Rough figures, taken from calculations and perturbed at random

alpha-Al2O3, extra, interstitial H atom beside C in place of one O atom | approximate HSE06 | binding energy of the +3 complex: 0.18 eV
polar orthorhombic HfO2, La_Hf-V_O pair | approximate HSE06 | charge transition level (-1/-3) below the conduction band minimum: 0.99 eV